# Learned estimates of DFT results

compound; space group; method; imaginary permittivity ε″ at 633 nm
tetragonal AuLaSi; I-4m2; ML-r²SCAN; 13.7
Ca6CuSn; R-3m; ML-r²SCAN; 9.9
hexagonal U2SrSi6; P6/mmm; ML-r²SCAN; 21.3
rhombohedral Zn2IrSr; R3m; ML-r²SCAN; 16.0
orthorhombic AuSrAs; Pmmm; ML-r²SCAN; 11.2
ZrCu3Pt2; P6/mmm; ML-r²SCAN; 19.4
Sr6Au5Sb; Immm; ML-r²SCAN; 11.2
orthorhombic PdYGe2; Cmcm; ML-r²SCAN; 16.4
orthorhombic ZnMo3; Pmmn; ML-r²SCAN; 33.8
cubic InRu4Hf3; Im-3m; ML-r²SCAN; 20.6
tetragonal Al2Cu2Fe2TaZr; P-4m2; ML-r²SCAN; 17.7
tetragonal Al2AgNi; P4/mmm; ML-r²SCAN; 21.2